| compound | functional | work of separation without relaxation [J/m2] |
|---|---|---|
| monolayer GeS on Td-MoTe2 | ML-r²SCAN+rVV10 | 0.31 |
| Mo(110) contact to monolayer ZrS2 | ML-r²SCAN+rVV10 | 2.50 |
| In(001) contact to monolayer PbI2 | ML-r²SCAN+rVV10 | 0.24 |
| monolayer SnS2 on Sb(01-12) | ML-r²SCAN+rVV10 | 0.34 |
| Pd(100) contact to monolayer α-In2Se3 (tetrahedral In down) | ML-r²SCAN+rVV10 | 1.85 |
| Zn(10-10) contact to monolayer WSSe (S side down) | ML-r²SCAN+rVV10 | 0.42 |
| Tl(10-10) contact to monolayer phosphorene | ML-r²SCAN+rVV10 | 0.48 |
| RuAl(110) contact to monolayer HfS2 | ML-r²SCAN+rVV10 | 1.61 |
| monolayer h-BN on HfTe2 | ML-r²SCAN+rVV10 | 0.25 |
| Ta2Se contact to monolayer HfSe2 | ML-r²SCAN+rVV10 | 0.38 |
| Cu(110) contact to monolayer PdSe2 | ML-r²SCAN+rVV10 | 1.90 |
| NbC(100) contact to monolayer α-In2Se3 (octahedral In down) | ML-r²SCAN+rVV10 | 0.87 |
| monolayer GeSe on Sn(100) | ML-r²SCAN+rVV10 | 0.52 |
| AuAl2(111) contact to monolayer PdSe2 | ML-r²SCAN+rVV10 | 2.08 |
| ZrSiS contact to monolayer ZrNCl | ML-r²SCAN+rVV10 | 0.24 |
| monolayer MoSi2N4 on Sn(100) | ML-r²SCAN+rVV10 | 0.32 |
| ZrSiTe contact to monolayer PdSe2 | ML-r²SCAN+rVV10 | 0.29 |
| ZrN(100) contact to monolayer PtTe2 | ML-r²SCAN+rVV10 | 1.38 |
| Al(110) contact to monolayer GaS | ML-r²SCAN+rVV10 | 0.32 |
| monolayer SnO on Sb(01-12) | ML-r²SCAN+rVV10 | 0.30 |
| Tl(0001) contact to monolayer MoSSe (S side down) | ML-r²SCAN+rVV10 | 0.53 |
| Tl(10-10) contact to monolayer MoTe2 | ML-r²SCAN+rVV10 | 0.43 |
| monolayer ZrS2 on RuAl(110) | ML-r²SCAN+rVV10 | 1.99 |
| monolayer PdSe2 on ZrC(100) | ML-r²SCAN+rVV10 | 1.30 |